* amorphous Si53B44Al3 oxide: ML-r2SCAN+rVV10 (remark: a learned potential made the glass) E 43.0 GPa
* Ta2Cr intermetallic in P-6m2, no. 187: ML-r2SCAN bulk modulus K 215 GPa
* CoAl(110) on MgAl2O4(001) (spinel structure): ML-r2SCAN+rVV10 with HSE06 band edges n-SBH 3.35 eV
* aluminum chromium vanadium selenide (AlCr3VSe8) in Cm, no. 8: ML-r2SCAN r2SCAN electronic dielectric constant 11.8
* CaLa7Y8Ga8 in Pnma: ML-r2SCAN ω_p 1.19 eV
* FeNb on amorphous Al2O3 with 4.5 O/nm² between them: ML-r2SCAN (remark: a learned potential made the glass; this method failed a lab check) EWF 4.26 eV
* chromium tin fluoride (CrSn2F11) in Pmmn, no. 59: ML-r2SCAN+U hole effective mass 24.5 m₀
* magnesium gold hafnium oxide (MgAu2HfO4) in P2/c, no. 13: ML-r2SCAN m_e* 0.59 m₀
* Ho2V6Ni3Sn3B9 in Cm, no. 8, Vac_Sn migration, path: the easiest: ML-r2SCAN on a learned potential's paths migration energy barrier 1.42 eV
* Mg2(NH2)Br3 in C2, no. 5: ML-HSE06 estimated E_gap 5.30 eV
* Si28.8Sc5.5O65.8 glass: ML-r2SCAN (remark: a learned potential made the glass) estimated bandgap with tail states 4.58 eV
* Sr16La8FeCo7O40 in P1, no. 1: ML-r2SCAN+U ΔE_f -2.81 eV/atom
* ClO in Pbcn: ML-r2SCAN bulk modulus K 8.3 GPa
* full-Heusler Co2MnAl, (2 1 1) surface plane: ML-r2SCAN work function 4.23 eV
* YRhIr2B in P4/mmm: ML-r2SCAN ω_p 3.80 eV
* Li6Cd3Si2GeO12 in P-4n2, no. 118: ML-HSE06 estimated E_gap 4.16 eV
* Zn24.7Ga10.4Sn8.2O56.7 glass: ML-r2SCAN+rVV10 (remark: a learned potential made the glass) ρ 5.77 g/cc
* MnP-type cobalt monophosphide, (1 0 1) surface plane: ML-RPBE E_ad of O using RPBE 0.51 eV
* NaAlAs2O7 in P2_1/c, no. 14: ML-r2SCAN hole effective mass 4.9 m₀
* ZrWLi6 intermetallic in P-6m2, no. 187: ML-r2SCAN modulus of rigidity (G) 13.8 GPa
* indium gallium molybdenum oxide (InGaMo2O8) in P-3m1, no. 164, (01-14) surface plane: an ML model of the study of adsorption in HSE06 (starting from r2SCAN's structures) CO adsorption energy (HSE06) -0.20 eV
* amorphous SiO2/HfO2 with a mixed-oxide dipole layer (50% Ge, 50% Ra): ML-r2SCAN (remark: a learned potential made the glass; this method failed a lab check; the HfO2 is largely crystalline) threshold voltage shift ΔV_th -0.783 V
* P42/mnm IrO2(100) on Cc Cu2SnS3(010): ML-r2SCAN+rVV10 with HSE06 band edges (remark: this method failed a lab check) n-SBH -0.01 eV
* stack with Tl oxide between amorphous SiO2 and amorphous HfO2 at a coverage of 10.9×10¹⁴ cations/cm²: ML-r2SCAN (remark: a learned potential made the glass; this method failed a lab check; the HfO2 is largely crystalline) threshold voltage shift ΔV_th -1.157 V
* amorphous Sc0.8Zn0.2O1.4–GaN interface: ML-r2SCAN with hybrid band edges (remark: a learned potential made the glass; this method failed a lab check) CBO (barrier for electrons) 1.46 eV
* Si20Al18.5O49.2N12.3 glass: an ML model of a learned potential ρ 2.68 g/cc
* lithium technetium chloride (Li2TcCl6) in R-3, no. 148: ML-r2SCAN r2SCAN electronic dielectric constant 3.66
* magnesium tin nitride in Fd-3m, no. 227: ML-r2SCAN+rVV10 ΔE_f -0.54 eV/atom
* 1L-InSe/Ta2Se interface: ML-r2SCAN+rVV10 work of separation without relaxation 0.30 J/m²
* Si23.2Sr19O42.8N15 glass: ML-HSE06 (remark: a learned potential made the glass) estimated bandgap with tail states 4.03 eV
* Hf2S (0001)/Ba2OTe (001), fit 2: ML-r2SCAN+rVV10 (remark: this method failed a lab check) W_sep 0.94 J/m²
* Mg3TeSe2 in Cc, no. 9, I_Se defect: ML-r2SCAN+rVV10 with HSE06 band edges (remark: further charges may be stable) charge-state transition level (0/1+) referenced to the VBM 3.22 eV